## β-Ga2O3 (-201) contacted by Zr2Pd
ML-r2SCAN results
γ_int: -4.00 J/m²

## BP (110) contacted by IrGa
ML-r2SCAN results
γ_int: 1.24 J/m²

## InAlAs2 (001) contacted by Pd2As
ML-r2SCAN results
γ_int: 0.56 J/m²

## TaRu on CdS(10-10)
ML-r2SCAN results
γ_int: 0.33 J/m²

## GaN (0001) contacted by CoGa
ML-r2SCAN results
γ_int: 1.36 J/m²

## SiGe (001) contacted by NbCr2
ML-r2SCAN results
γ_int: 0.55 J/m²

## Si (110) contacted by PtSn2
ML-r2SCAN results
γ_int: 0.62 J/m²

## N-terminated diamond (110) contacted by In
ML-r2SCAN results
γ_int: 4.95 J/m²

## InGaP2 (110) contacted by EuSi2
ML-r2SCAN results
γ_int: -0.19 J/m²

## BAs (110) contacted by Y5Sn3
ML-r2SCAN results
γ_int: -0.44 J/m²

## ZnO (0001) contacted by Zr2Cu
ML-r2SCAN results
γ_int: -4.96 J/m²

## ZrOs2 on Ge(111)
ML-r2SCAN results
γ_int: 0.50 J/m²

## Ga2AsSb (001) contacted by Cu2Sb
ML-r2SCAN results
γ_int: 0.52 J/m²

## AlGaSb2 (110) contacted by TaPt2
ML-r2SCAN results
γ_int: 0.42 J/m²

## InGaP2 (110) contacted by Ni4B3
ML-r2SCAN results
γ_int: 1.08 J/m²

## AlP (001) contacted by Ta2B
ML-r2SCAN results
γ_int: 1.36 J/m²

## NbPt2 on N-terminated diamond(111)
ML-r2SCAN results
γ_int: 5.06 J/m²

## NbIr3 on 6H-SiC(0001)
ML-r2SCAN results
γ_int: 1.29 J/m²

## GaN (000-1) contacted by Zr2Rh
ML-r2SCAN results
γ_int: -1.37 J/m²

## 6H-SiC (0001) contacted by ScRe2
ML-r2SCAN results
γ_int: 0.82 J/m²

## V2B3 on BAs(001)
ML-r2SCAN results
γ_int: 2.17 J/m²

## H-terminated diamond (111) contacted by VH2
ML-r2SCAN results
γ_int: 0.56 J/m²

## AuGa2 on 6H-SiC(0001)
ML-r2SCAN results
γ_int: 1.60 J/m²

## 4H-SiC (0001) contacted by WSi2
ML-r2SCAN results
γ_int: 2.44 J/m²

## Si (110) contacted by Ni2Ge, with P segregated at the interface
ML-r2SCAN results
γ_int: 0.26 J/m²

## Ge (111) contacted by Mg2Er
ML-r2SCAN results
γ_int: -0.97 J/m²

## NiSb on InAlAs2(001)
ML-r2SCAN results
γ_int: 0.90 J/m²

## SrGe on 6H-SiC(000-1)
ML-r2SCAN results
γ_int: 1.81 J/m²

## AlSb (110) contacted by AuGa
ML-r2SCAN results
γ_int: 0.49 J/m²

## InAlAs2 (001) contacted by Ni2B
ML-r2SCAN results
γ_int: 1.31 J/m²

## c-BN (110) contacted by Sc
ML-r2SCAN results
γ_int: 0.25 J/m²

## α-Ga2O3 (0001) contacted by ScSi
ML-r2SCAN results
γ_int: -5.18 J/m²